Learned estimates of DFT results for possibly hypothetical materials:

ML-r2SCAN+rVV10 predicts that a BaTe (100) (Fm3̄m)/Mg₂NF (001) (I4₁/amd) stack (remark: this method failed a lab check) has an ideal work of separation of 0.53 J m-2.

ML-r2SCAN+rVV10 predicts that P21/c Bi2O3(11-1) on P4/nmm BiOI(001) (remark: this method failed a lab check) has an ideal work of separation of 0.24 J m-2.

ML-r2SCAN+rVV10 gives a Ti₂AlN (0001) (P6₃/mmc)/GaAs (110) (F4̄3m) stack (remark: this method failed a lab check) an ideal work of separation of 3.08 J m-2.

ML-r2SCAN+rVV10 gives a BiOBr (001) (P4/nmm)/CaSnO₃ (010) (Pnma) stack (remark: this method failed a lab check) an ideal work of separation of 0.46 J m-2.

ML-r2SCAN+rVV10 gives a TiAl (110) (P4/mmm)/RbTmO₂ (0001) (R3̄m) stack (remark: this method failed a lab check) an ideal work of separation of 0.31 J m-2.

ML-r2SCAN+rVV10 predicts that an YPt₃ (100) (Pm3̄m)/YF₃ (101) (Pnma) stack (remark: this method failed a lab check) has an ideal work of separation of 0.92 J m-2.

ML-r2SCAN+rVV10 gives a GeF₂ (011) (P2₁2₁2₁)/Cu₂MgSiSe₄ (110) (Pmn2₁) stack (remark: this method failed a lab check) an ideal work of separation of 0.36 J m-2.

ML-r2SCAN+rVV10 gives an YSe (100) (Fm3̄m)/Sb₂Se₃ (100) (Pnma) stack (remark: this method failed a lab check) an ideal work of separation of 1.02 J m-2.

ML-r2SCAN+rVV10 predicts that a PtSn₂ (111) (Fm3̄m)/BiOCl (001) (P4/nmm) stack, coincidence cell 2 (remark: this method failed a lab check) has an ideal work of separation of 0.28 J m-2.

ML-r2SCAN+rVV10 gives a FeRh (110) (Pm3̄m)/RbHoO₂ (0001) (R3̄m) stack (remark: this method failed a lab check) an ideal work of separation of 0.48 J m-2.

ML-r2SCAN+rVV10 gives a Cu₂MgSiS₄ (110) (Pmn2₁)/WS₂ (0001) (P6₃/mmc) stack (remark: this method failed a lab check) an ideal work of separation of 0.26 J m-2.

ML-r2SCAN+rVV10 predicts that a ScPt (110) (Pm3̄m)/TiO (201) (C2/m) stack (remark: this method failed a lab check) has an ideal work of separation of 2.35 J m-2.

ML-r2SCAN+rVV10 gives an ErMg (100) (Pm3̄m)/HfSe₃ (001) (P2₁/m) stack (remark: this method failed a lab check) an ideal work of separation of 3.28 J m-2.

ML-r2SCAN+rVV10 gives Fd-3m Ti2C(111) on Fm-3m NdSb(100) (remark: this method failed a lab check) an ideal work of separation of 2.51 J m-2.

ML-r2SCAN+rVV10 predicts that a CdTe (110) (F4̄3m)/InAs (100) (F4̄3m) stack, coincidence cell 3 (remark: this method failed a lab check) has an ideal work of separation of 0.75 J m-2.

ML-r2SCAN+rVV10 predicts that Pbam Ca2SnO4(010) on Fm-3m Rh(111) (remark: this method failed a lab check) has an ideal work of separation of 2.12 J m-2.

ML-r2SCAN+rVV10 predicts that Cmcm ZrTe5(010) on Fm-3m Ac(111) (remark: this method failed a lab check) has an ideal work of separation of 1.89 J m-2.

ML-r2SCAN+rVV10 gives Pnma PbCl2(001) on I41/a BaMoO4(001) (remark: this method failed a lab check) an ideal work of separation of 0.50 J m-2.

ML-r2SCAN+rVV10 predicts that a Ti₃AlC₂ (0001) (P6₃/mmc)/NbAs (001) (I4₁md) stack (remark: this method failed a lab check) has an ideal work of separation of 4.53 J m-2.

ML-r2SCAN+rVV10 gives an Y₂C (0001) (R3̄m)/MgF₂ (100) (P4₂/mnm) stack (remark: this method failed a lab check) an ideal work of separation of 1.12 J m-2.

ML-r2SCAN+rVV10 gives I4/mmm BaO2(110) on P63mc CdSe(10-10) (remark: this method failed a lab check) an ideal work of separation of 0.47 J m-2.

ML-r2SCAN+rVV10 predicts that F-43m CdS(110) on I-42d CuGaSe2(110) (remark: this method failed a lab check) has an ideal work of separation of 0.94 J m-2.

ML-r2SCAN+rVV10 gives a KDyS₂ (101̄1) (R3̄m)/LiZn (110) (Fd3̄m) stack (remark: this method failed a lab check) an ideal work of separation of 0.71 J m-2.

ML-r2SCAN+rVV10 gives an InGaAs₂ (100) (P4̄m2) [zincblende (110)]/Sr₃P₂O₈ (011̄2) (R3̄m) stack (remark: this method failed a lab check) an ideal work of separation of 0.68 J m-2.

ML-r2SCAN+rVV10 predicts that a NbAu₂ (112̄0) (P6/mmm)/BaSiN₂ (010) (Cmce) stack (remark: this method failed a lab check) has an ideal work of separation of 0.94 J m-2.

ML-r2SCAN+rVV10 gives a ZrRu (110) (Pm3̄m)/Cr₃C₂ (001) (Pnma) stack, coincidence cell 2 (remark: this method failed a lab check) an ideal work of separation of 4.70 J m-2.

ML-r2SCAN+rVV10 gives I4/mmm MoSi2(001) on P3221 SiO2(10-11), fit 4 (remark: this method failed a lab check) an ideal work of separation of 2.22 J m-2.

ML-r2SCAN+rVV10 gives a SrHg (100) (Pm3̄m)/Cu₂SnTe₃ (010) (Imm2) stack (remark: this method failed a lab check) an ideal work of separation of 1.46 J m-2.

ML-r2SCAN+rVV10 predicts that a SrTe (100) (Fm3̄m)/TaN (101̄0) (P6̄m2) stack (remark: this method failed a lab check) has an ideal work of separation of 0.59 J m-2.

ML-r2SCAN+rVV10 predicts that a Ti (0001) (P6₃/mmc)/TiN (100) (Fm3̄m) stack, coincidence cell 2 (remark: this method failed a lab check) has an ideal work of separation of 3.43 J m-2.

ML-r2SCAN+rVV10 predicts that P6422 TaSi2(10-10) on I4/mmm TiGa3(101) (remark: this method failed a lab check) has an ideal work of separation of 3.43 J m-2.

ML-r2SCAN+rVV10 gives Fm-3m TiC(100) on Fm-3m Pd(111) (remark: this method failed a lab check) an ideal work of separation of 3.19 J m-2.